| formula | theory | remark | electron barrier [eV] |
|---|---|---|---|
| WRh3/CdS(0001) stack | ML-r2SCAN with HSE06 band edges | this method failed a lab check | 0.17 |
| ScCu/InP(001) stack | ML-r2SCAN with HSE06 band edges | this method failed a lab check | 0.09 |
| LaSe on SiGe(110) | ML-r2SCAN with HSE06 band edges | this method failed a lab check | 0.91 |
| Ti2N/3C-SiC(110) stack | ML-r2SCAN with HSE06 band edges | this method failed a lab check | 0.49 |
| LaPt2/CdTe(110) stack | ML-r2SCAN with HSE06 band edges | this method failed a lab check | -0.03 |
| VIr/GaAs(001) stack | ML-r2SCAN with HSE06 band edges | this method failed a lab check | 0.60 |
| LaRh2 on InAs(001) | ML-r2SCAN with HSE06 band edges | this method failed a lab check | -0.62 |
| ScIn3/AlN(000-1) stack | ML-r2SCAN with HSE06 band edges | this method failed a lab check | 1.95 |
| ZrNi2Ga/InAlAs2(110) stack | ML-r2SCAN with HSE06 band edges | this method failed a lab check | 0.36 |
| TaC on GaN(0001) | ML-r2SCAN with HSE06 band edges | this method failed a lab check | 1.08 |
| LaPt2/Ge(110) stack | ML-r2SCAN with HSE06 band edges | this method failed a lab check | 0.57 |
| YIr/ZnSe(001) stack | ML-r2SCAN with HSE06 band edges | this method failed a lab check | 0.60 |
| Mo3Si/6H-SiC(000-1) stack | ML-r2SCAN with HSE06 band edges | this method failed a lab check | 1.22 |
| VRh/InP(001) stack | ML-r2SCAN with HSE06 band edges | this method failed a lab check | 0.37 |
| NiGa/SiGe(110) stack | ML-r2SCAN with HSE06 band edges | this method failed a lab check | 0.68 |
| VSn2/GaP(110) stack | ML-r2SCAN with HSE06 band edges | this method failed a lab check | 1.35 |